Predictions of a model fitted to DFT for known or invented materials (not first-principles results)

crystal & symmetry & case & theory & result \\
\hline
ordered Rb₀.₅Li₀.₅Sn₀.₅Ge₁.₅As₃ & C2/c & temperature: 300 & ML-r²SCAN & κ_L (avg., isotopically pure, 300 K, r2SCAN-BTE) 0.86 W/mK \\
Ba₃WO₆ & P2₁/c & - & ML-r²SCAN & κ_L (avg., isotopically pure, 300 K, r2SCAN-BTE) 0.99 W/mK \\
Tm₅Gd₃S₁₂ & P1 & temperature: 300 & ML-r²SCAN & κ_L (avg., isotopically pure, 300 K, r2SCAN-BTE) 2.61 W/mK \\
Na₃PS₄ & Pnma & - & ML-r²SCAN & κ_L (avg., isotopically pure, 300 K, r2SCAN-BTE) 0.65 W/mK \\
Fe₂S₂O₉ & C2 & - & ML-r2SCAN+rVV10 & κ_L (avg., isotopically pure, 300 K, r2SCAN-BTE) 1.45 W/mK \\
HfSn3O8 & Cmmm & temperature: 300 & ML-r²SCAN & κ_L (avg., isotopically pure, 300 K, r2SCAN-BTE) 33 W/mK \\
Sr3MnS5 & I4/mcm & at 300 K & ML-r2SCAN+rVV10 & κ_L (isotopically pure) 0.93 W/mK \\
BeGaAsTe & Pna21 & - & ML-r2SCAN+rVV10 & κ_L (avg., isotopically pure, 300 K, r2SCAN-BTE) 28.9 W/mK \\
MnCl4 & I41/a & at 300 K & ML-r2SCAN+U & κ_L (isotopically pure) 1.17 W/mK \\
TiSi₉O₂ & P-3m1 & temperature: 300 & ML-r²SCAN & κ_L (avg., isotopically pure, 300 K, r2SCAN-BTE) 27.8 W/mK \\
LaNaOSe & P4/nmm & at 300 K & ML-r²SCAN & κ_L (isotopically pure) 4.6 W/mK \\
NiAsO₃ & C2/m & at a temperature of 300 K & ML-r2SCAN+rVV10 & κ_L (isotopically pure) 14.5 W/mK \\
KInS₂ & P2₁2₁2₁ & at a temperature of 300 K & ML-r2SCAN+rVV10 & κ_L (isotopically pure) 0.93 W/mK \\
Cu3NbTe3S & R3m & temperature: 300 & ML-r2SCAN+rVV10 & κ_L (avg., isotopically pure, 300 K, r2SCAN-BTE) 5.9 W/mK \\
Ta₈MnCo₄Sn₃O₃₂ & Immm & at a temperature of 300 K & ML-r2SCAN+U & κ_L (isotopically pure) 4.8 W/mK \\
Ba₄TiO₆ & R-3c & at a temperature of 300 K & ML-r²SCAN & κ_L (isotopically pure) 2.09 W/mK \\